Surrogate-model predictions

compound; functional; remark; work of interfacial separation [J m-2]
AlP(110) grown on KI(110); estimated r²SCAN+rVV10; -; 0.38
I4/mcm Ta5Si3(110) on P3121 GeO2(01-11); estimated r²SCAN+rVV10; this method failed a lab check: work of separation; 3.7